Rough figures, taken from calculations and perturbed at random

| Formula | Space group | System | Method | Remark | Result |
|---|---|---|---|---|---|
| rutile stannic oxide | - | complex of nitrogen incorporated on the oxygen sublattice and antimony incorporated on the tin sublattice | approximate HSE06 | N_O–Sb_Sn(+6) may not be converged; the host may rearrange around N_O–Sb_Sn(+6) | transition level (+6/+1) below Ec 2.34 eV |
| C | Fd-3m | interstitial C | approximate HSE06 | - | acceptor level (0/-1) below Ec 0.99 eV |